Estimated by a model fitted to DFT

4H-SiC, O_C-S_Si complex by estimated HSE06 (remark: shallow levels aren't counted) -> location of ε(+1/0) above the valence band edge 2.38 eV
monoclinic HfO2, interstitial F atom with substitutional C on the Hf site as its nearest neighbour by ML-predicted HSE06 -> binding energy (positive if they attract) (between neutral defects) 1.22 eV
wurtzite GaN (P63mc), complex of magnesium in place of one gallium atom and a missing gallium atom by surrogate HSE06 -> charge-conserving binding energy for Mg_Ga(0) + v_Ga(+1) → Mg_Ga–v_Ga(+1) 1.01 eV
α-Al2O3, Ga replacing an Al atom next to a Se atom occupying an O site by ML-HSE06 (remark: shallow levels aren't counted) -> E(+2/+1) − E_VBM 1.36 eV
diamond cubic Si, vacancy on the Si site beside a F_Si substitution by estimated HSE06 (remark: shallow levels aren't counted) -> 0/-1 ionization level above the VBM 0.95 eV